orthorhombic Co₇Pd₂B (Cmcm) was studied in ML-r2SCAN, where its phonon-limited resistivity at 300 K equals 15.0 μΩ cm.
monoclinic Mn₅PdPt₄ (C2/m) was studied in ML-r2SCAN, where its phonon-limited resistivity at 300 K equals 19.7 μΩ cm.